Machine-learning estimates, not calculations

Fd-3m LuIr2(100) on Cmc21 Ge2ON2(110) was studied in surrogate r2SCAN+rVV10 (remark: this method failed a lab check: work of separation), where its work of separation equals 3.8 J/m².
Within surrogate r2SCAN+rVV10, a film of Pb(111) on hexagonal CdS(10-10) (remark: this method failed a lab check: work of separation) is found to have a work of separation of 0.58 J/m².
Within surrogate r2SCAN+rVV10, the YTaO4(010)/Sr(001) interface (remark: this method failed a lab check: a work of adhesion's change between two substrates) is found to have a work of separation of 0.87 J/m².
a film of InGaO3(0001) on KTaO3(100) was studied in surrogate r2SCAN+rVV10, where its work of separation equals 1.11 J/m².
a film of cubic ZnS(111)A on Na2S(111) was studied in surrogate r2SCAN+rVV10, where its work of separation equals 0.62 J/m².
Within surrogate r2SCAN+rVV10, Sr(001) on ReB2(11−20) (rhenium diboride structure) (remark: this method has passed no lab check, and failed one on pairs that react) is found to have a work of separation of 2.33 J/m².
a film of NiGe(011) on ScAlCO(01-12) was studied in surrogate r2SCAN+rVV10 (remark: this method failed a lab check: work of separation), where its work of separation equals 1.39 J/m².
Within surrogate r2SCAN+rVV10, a film of PdS2(001) on Rb2Se(110) is found to have a work of separation of 0.37 J/m².
a film of Ni3P(110) on TbAs(100) was studied in surrogate r2SCAN+rVV10, where its work of separation equals 1.85 J/m².
Within surrogate r2SCAN+rVV10, a film of TiRu(110) on NaRhO2(10-14) (remark: this method failed a lab check: work of separation) is found to have a work of separation of 3.29 J/m².
Within surrogate r2SCAN+rVV10, a film of Zr2Ni(101) on Sc2C(01-11) is found to have a work of separation of 2.59 J/m².
Within surrogate r2SCAN+rVV10, a film of TiO2(101) (P42/mnm) on hexagonal MoS2(0001) is found to have a work of separation of 0.37 J/m².